ML estimates for known or invented materials (not simulated directly):

formula, space group, case, functional, surface energy [J/m²]
Hf2TaB6, P6/mmm, (30-32) slab, ML-r2SCAN, 2.68